Note: every value here is a machine-learned estimate of the named method's result; none was calculated or measured. Some random noise has been added.

Checked the surrogate r²SCAN+rVV10 relaxed work of adhesion for a film of NiAl(110) on LaScO$_3$(100) (orthorhombic perovskite structure) with 5.5e14 nitrogen atoms per square centimetre at the interface (remark: this method failed a lab check: a work of adhesion's change between two substrates) and got 2.0 J m-2.
In surrogate HSE06, the binding energy (positive if they attract) (between neutral defects) associated with Clᵢ–N(S) in tungstenite (WS₂) (P6₃/mmc) is 2.2 eV.
Density functional theory with surrogate HSE06 puts the interstitial trapping energy for the palladium interstitial bound to a cluster of one Al substituted next to a vacancy in Si-I (remark: all defects neutral) at 3.5 eV.
Checked the surrogate r2SCAN relaxed separation work for Sb(0001) in contact with Ta-ended Ta$_2$N(10$\bar{1}$1) (ε-Fe2N structure) across an interface containing 3.5e14 hydrogen atoms per square centimetre (remark: not checked against measurements) and got 1.88 J m-2.
Method: surrogate HSE06; property: binding energy of the complex for neutral defects (isolated defects minus complex); structure: Nb(i)–Sc(i) in zinc-blende Si0.5Ge0.5 (ordered mixed crystal); value: 1.6 eV.
With the surrogate HSE06 functional, the complex binding energy (positive = bound) for neutral defects for an Ag interstitial defect next to P substituting for O in rutile germanium dioxide works out to about 2.60 eV.
Next is substitutional tin at the boundary between Si(001) and a film of Na (bcc) (remark: an idealized interface), where surrogate r2SCAN puts the interface segregation energy at about -1.3 eV.
With the surrogate HSE06 functional, the association energy (neutral defects, positive means attraction) for Se on O's site next to Zr on Al's site in α-Al2O3 (R-3c) works out to -0.3 eV.
Note that the surrogate HSE06 binding energy (positive if they attract) (between neutral defects) for the Ta(i)-Mg(B) associate in c-BN is about 5.72 eV.
We consider interstitial manganese sitting between the Gd$_3$Si$_5$ (AlB2 type with ordered vacancies) film and the SiGe(001) surface (remark: an idealized interface), for which the surrogate r2SCAN interfacial dopant segregation energy is -2.7 eV.
The surrogate HSE06 E_bind (energy released on pairing) for neutral defects for Br at a substitutional site paired with Cr at a substitutional site in α-germanium is 1.7 eV.
